In place of calculations or measurements, all entries below give a machine-learned model's estimate of what the named method would yield. Some random noise has been added.

Within ML-hybrid DFT (HSE06), the association energy for neutral pair from neutral constituents (energy released on pairing) for a defect pair of a substitutional vanadium impurity and interstitial Hf in diamond (carbon) comes to about 6.0 eV.
This section concerns the vacancy–Ta complex (v_Si–Ta_Si) in β-silicon nitride, whose binding energy of the complex (neutral defects, positive = bound) in ML-hybrid DFT (HSE06) is 4.9 eV.
For the Se-Al pair (Se<sub>O</sub>–Al<sub>i</sub>) in alpha-aluminum(III) oxide (R-3c), ML-hybrid DFT (HSE06) gives the binding energy (positive if they attract) (between neutral defects) as 0.0 eV.
Note on the H_As-Si_In associate in CuAu-type In0.5Ga0.5As (chemically ordered alloy): binding energy (positive if they attract) (between neutral defects) with ML-hybrid DFT (HSE06) is 0.27 eV.
The binding energy (positive if they attract) (between neutral defects) that ML-hybrid DFT (HSE06) assigns to a nearest-neighbor C$_{\mathrm{O}}$–In$_{\mathrm{Ge}}$ pair in α-quartz germanium(IV) oxide is 2.23 eV.
System: an added Cr atom on top of the layer as a nearest neighbour of Si substituting for Mo in ML MoTe₂; functional: ML-hybrid DFT (HSE06); pair binding energy (energy of the isolated neutral defects minus that of the neutral pair): about 2.71 eV.
In the case of the Si-Ru pair (Si_W–Ru_i) in 2H-WS2, the binding energy (energy cost of separating the pair) for neutral pair from neutral constituents from ML-hybrid DFT (HSE06) is 2.7 eV.
This section concerns a Se-for-P substitution next to a La-for-In substitution in indium phosphide, whose association energy (isolated defects minus complex) for neutral defects in ML-hybrid DFT (HSE06) is 0.7 eV.
The binding energy (positive if they attract) (between neutral defects) obtained with ML-hybrid DFT (HSE06) for the B(Si)–Co(i) complex in 4H-SiC is about 3.2 eV.
[ML-hybrid DFT (HSE06)] The binding energy for neutral pair from neutral constituents (energy cost of separating the pair) for a pair made of As incorporated on the Si sublattice and a Pt interstitial defect in alpha-quartz SiO2 (P3_221) is 2.97 eV.
The ML-hybrid DFT (HSE06) binding energy of the complex (energy cost of separating the pair) for neutral defects for the complex formed by Nb at the Ga position and a Fe interstitial in GaAs is 1.1 eV.
The ML-hybrid DFT (HSE06) prediction for the Eb (neutral pair from neutral constituents, > 0 is attractive) of the Nb_Ti-Ti_i associate in rutile titanium dioxide (P42/mnm) is -0.52 eV.
